ML-r2SCAN on a learned potential's paths gives B migration by the vacancy mechanism in La8Zn5B4IrRh4 (space group P-6m2) (path: the easiest) a migration energy of 1.98 eV.
ML-HSE06 on a learned potential's paths gives B migration by the interstitial mechanism in B5C3N (space group P63mc) (charge: 3, path: the easiest) a migration energy of 0.71 eV.
ML-r2SCAN+rVV10 on a learned potential's paths predicts that P(i) migration in ordered HgAs1.5P0.5 (space group P21) (path: the easiest) has a migration energy of 0.53 eV.
ML-r2SCAN on a learned potential's paths gives V(O) migration in Ga3ScO3 (space group P21/m) (path: the easiest) a migration energy of 1.24 eV.
ML-r2SCAN on a learned potential's paths predicts that O(i) migration in SmNd7O8 (space group Fmmm) (path: the easiest) has a migration energy of 1.11 eV.
ML-r2SCAN+U on a learned potential's paths gives Dy migration by the vacancy mechanism in DyMoO3 (space group Pnma) (charge: 2, path: the easiest) a migration energy of 2.79 eV.
ML-r2SCAN on a learned potential's paths predicts that V(Sc) migration in scandium (space group P63/mmc) (path: the easiest) has a migration energy of 0.61 eV.
ML-HSE06 on a learned potential's paths predicts that Te(i) migration in BeZn3Te4 (space group C2/m) (path: the easiest) has a migration energy of 0.20 eV.
ML-r2SCAN on a learned potential's paths gives Be migration by the vacancy mechanism in BeO (space group P63mc) (charge: 2, path: the easiest) a migration energy of 1.50 eV.
ML-HSE06 on a learned potential's paths gives V(O) migration in BaTeO6S (space group P21/c) (ion charge: -2, path: the easiest) a migration energy of 0.52 eV.
ML-r2SCAN on a learned potential's paths predicts that Sr(i) migration in Fe2UAcSr2O10 (space group P21/c) (ion charge: 1, path: the easiest) has a migration energy of 0.83 eV.
ML-r2SCAN on a learned potential's paths gives V(O) migration in Pd2ZrHfRa4O12 (space group P21/c) (ion charge: -2, path: the easiest) a migration energy of 1.05 eV.